Estimated by a model fitted to DFT

Compound  Method  Work of interfacial separation [J/m^2]
LaSn$_3$ (111) [Pm$\bar{3}$m]/Ca (111) [Fm$\bar{3}$m] interface  ML-r2SCAN+rVV10  1.6